* Ca$_3$As$_2$S$_8$ [P$\bar{3}$m1, trigonal]: ML-r2SCAN meta-GGA electron effective mass m$_e$* along the c direction 0.75 m_0
* YAgSeTe [R-3m]: ML-r2SCAN meta-GGA electron effective mass m$_e$* along the c direction 0.71 m_0
* PrSn$_2$O$_6$(IO$_3$) [Pbcm, orthorhombic]: ML-r2SCAN meta-GGA electron effective mass m$_e$* along the c direction 0.47 m_0
* Rb$_3$Al$_2$Te$_2$As$_3$Se$_{19}$ [Pca2$_1$, orthorhombic]: ML-r2SCAN+rVV10 electron effective mass m$_e$* along the c direction 0.96 m_0
* CdBi$_2$Ta$_2$O$_9$ [Cmc2$_1$, orthorhombic]: ML-r2SCAN meta-GGA electron effective mass m$_e$* along the c direction 0.55 m_0
* Li4Ca4BeRu2Se2O15 [P-1]: ML-r2SCAN meta-GGA electron effective mass m$_e$* along the c direction 7.6 m_0
* NaInCl3 [R3]: ML-r2SCAN+rVV10 electron effective mass m$_e$* along the c direction 1.82 m_0
* K$_2$SrThTe$_4$ [P2/m, monoclinic]: ML-r2SCAN+rVV10 electron effective mass m$_e$* along the c direction 0.70 m_0
* TaOF$_3$ [P4$_2$/mnm, tetragonal]: ML-r2SCAN+rVV10 electron effective mass m$_e$* along the c direction 0.39 m_0
* AgZnBSe$_3$ [P2$_1$, monoclinic]: ML-r2SCAN+rVV10 electron effective mass m$_e$* along the c direction 0.226 m_0
* Na$_2$GeMo$_3$O$_8$ [P6$_3$mc, hexagonal]: ML-r2SCAN+U electron effective mass m$_e$* along the c direction 15.4 m_0
* NaReO$_4$ [Ama2, orthorhombic]: ML-r2SCAN+rVV10 electron effective mass m$_e$* along the c direction 5.1 m_0